Output of a DFT surrogate for materials that may not exist (not simulated directly)

| Crystal | Method | Unrelaxed work of separation [J/m²] |
|---|---|---|
| silver(100) contact to ML lead iodide | ML-r²SCAN+rVV10 | 0.40 |